Estimates, from a fitted model

Columns: ML-estimated formation enthalpy [eV/atom]; ML-estimated Youngs modulus [GPa]; ML-estimated melting point T_m [K]; ML-estimated atomic volume [Å³]
CaB2 [R-3m]: -0.39 208 2166 12.76
K3P2S10Tc: -0.84 24.1 854 25.8
SO: -0.85 16.5 289 19.49
Rb6Mg7Te10: -1.19 25.3 1171 36.4
O4Pb2Se [P2/c]: -1.13 38.8 997 17.59
Pt0.85Se0.15H1.5: 0.00 74 711 9.75
SrMn3O4: -2.25 135 1764 12.63
ErOF: -4.23 192 2379 12.77
MnAlF7: -3.11 92 909 11.41
RbB3I9Cl: -0.46 11.0 410 37.9
Cd2Na3 [P4_2/mnm]: -0.07 16.3 506 29.8
Mg2As2Se7: -0.55 40.6 816 25.1
Ba6PdSe5S3: -1.98 53 1528 31.0
Fe4B: -0.13 238 1549 10.37
In2As: -0.13 53 670 25.2
Si2TeN2 [Cmc2_1]: -0.86 123 1586 16.83